Machine-learning estimates, not calculations

monoclinic ZrO2 in P21/c, Co interstitial and Sc occupying one Zr site side by side
functional: surrogate HSE06
energy released by the reaction Sc_Zr(0) + Co_i(+3) → Sc_Zr–Co_i(+3): 0.55 eV

bixbyite Y2O3, Hf at a site normally held by Y next to the Mn_i defect
functional: ML-HSE06
reaction energy gain for Hf_Y(+1) + Mn_i(+2) → Hf_Y–Mn_i(+3): -0.38 eV

rutile TiO2, Ti vacancy beside P on the Ti site
functional: ML-predicted HSE06
binding energy (positive if they attract) (P_Ti(+1) + v_Ti(-4) → P_Ti–v_Ti(-3)): 0.67 eV

wurtzite GaN, complex of a Zr atom occupying a Ga site and an extra, interstitial F atom
functional: ML-HSE06
binding energy of the neutral pair: 3.56 eV

HfSiO4 in I41/amd, Zr-on-Si substitution as a nearest neighbour of Ti on the Hf sublattice
functional: ML-predicted HSE06
Fermi-level-dependent binding energy at mid-gap: 0.37 eV

B3 AlAs, single Cl interstitial paired with an interstitial Cr atom at nearest-neighbour distance
functional: surrogate HSE06
binding energy with pair and constituents neutral: 1.27 eV

aluminum nitride (AlN), interstitial vanadium neighboring zinc on the aluminum site
functional: surrogate HSE06
binding energy (positive if they attract) (Fermi level at the valence band's top): 1.24 eV

bulk hexagonal BN, K(i) in the +1 charge state
functional: ML-r2SCAN
migration barrier: 0.28 eV

polar orthorhombic HfO2, Be-on-Hf substitution in the first coordination shell of Sc occupying one Hf site
functional: ML-HSE06
remark: shallow levels aren't counted
0/-1 charge-state transition energy above the VBM: 1.08 eV

HfZrO4 in Pc, aluminum replacing a zirconium atom paired with a potassium atom at an interstitial site, an ordered alloy
functional: ML-HSE06
binding energy with the Fermi level at the conduction band's bottom: 0.36 eV

rock-salt MgO, vacant O site and a single Cu interstitial side by side
functional: ML-predicted HSE06
binding energy for v_O(+1) + Cu_i(+1) → v_O–Cu_i(+2): 0.6 eV

LaAlO3, interstitially diffusing Ga [+1], rhombohedral
functional: ML-HSE06
migration barrier: 1.15 eV

bixbyite In2O3 in Ia-3, Ca on In's site next to a vacancy of O
functional: surrogate HSE06
remark: shallow levels aren't counted
ε(+2/+1) referenced to the valence band edge: 0.07 eV

Ga2O3 in C2/m, diffusing B interstitials [-1], β-phase
functional: ML-predicted HSE06
migration barrier: 1.66 eV

Si in Fd-3m, Cu migration by the interstitial mechanism, diamond-cubic, charge +2
functional: ML-r2SCAN
long-range migration barrier: 0.27 eV

zinc-blende GaAs in F-43m, nearest-neighbour pair of one P atom in place of a host As atom and a single F interstitial
functional: estimated HSE06
reaction energy gain for P_As(0) + F_i(+1) → P_As–F_i(+1): 0.35 eV

GaSb, diffusing Be interstitials carrying total charge 0, zinc-blende
functional: ML-predicted r2SCAN
migration barrier: 0.62 eV

A-La2O3, one Sn atom in place of a host La atom with a single Sb atom replacing La as its nearest neighbour
functional: estimated HSE06
remark: shallow levels aren't counted
-1/-3 thermodynamic level (from VBM): 4.24 eV

3C-SiC, S_C-Sb_C complex
functional: surrogate HSE06
remark: shallow levels aren't counted
transition level above valence band (+2/+1): 2.12 eV

crystalline InGaZnO4, with Ga and Zn ordered in rows, Ta interstitial, q = +2
functional: ML-HSE06
long-range migration barrier: 1.33 eV

zinc-blende InP, B on In's site next to Mg on In's site
functional: surrogate HSE06
pair binding energy for a Fermi level at the conduction band's bottom: 0.02 eV

germanium, nearest-neighbor pair of Si substituting for Ge and F substituting for Ge
functional: ML-HSE06
pair binding energy (F_Ge(0) + Si_Ge(0) → F_Ge–Si_Ge(0)): 0.44 eV

SiGe, ordered as zinc blende (the real alloy is random), 1NN complex of a single O interstitial with an interstitial N atom
functional: ML-HSE06
binding energy with pair and constituents neutral: 0.83 eV

ceria (CeO2) in Fm-3m, F substituting for O paired with substitutional Nb on the Ce sublattice
functional: ML-HSE06
binding energy of the complex formed via F_O(+1) + Nb_Ce(+1) → F_O–Nb_Ce(+2): 0.13 eV